ZrSb2S7 in Fddd was studied in ML-r2SCAN+rVV10, where its transverse wave speed cT equals 2.0 km s⁻¹.